# A fitted model's guesses for possibly hypothetical materials

ML-r2SCAN run on RhYbSb (rhodium ytterbium antimonide) (space group Pnma, orthorhombic) finished: formation energy from the elements = -1.0 eV/atom
ML-r2SCAN run on BaZr(ScO3)2 (space group R-3) finished: optical dielectric constant calculated with r2SCAN = 3.7
ML-r2SCAN with HSE06 band edges run on CaGe2 on 6H-SiC(0001) (remark: this method failed a lab check) finished: Schottky barrier height for electrons = 1.0 eV
ML-r2SCAN with HSE06 band edges run on ordered BaGa₀.₅Al₀.₅O₂ (space group P3̄m1, trigonal), H in an interstitial position (remark: further charges may be stable) finished: acceptor ionization energy (0/-) = 1.6 eV
ML-r2SCAN with HSE06 band edges run on RbDyO₂ (rubidium dysprosium oxide) (space group R3̄m, rhombohedral), substitutional La on the Dy site, at the chemical potential limit most favorable to the defect (remark: further charges may be stable) finished: formation energy for EF in the middle of the band gap = 0.2 eV
ML-r2SCAN+rVV10 run on TiVSe₄ (titanium vanadium selenide) (space group C2/m, monoclinic) finished: G = 23 GPa
ML-r2SCAN run on Hf3Al2ZnPt (space group P1), (010) surface finished: work function φ = 4.2 eV
ML-r2SCAN+rVV10 with HSE06 band edges run on Ir (100) [Fm3̄m]/GeSb₂Te₄ (0001) [R3̄m] stack (remark: this method failed a lab check) finished: Schottky barrier height for electrons = 0.1 eV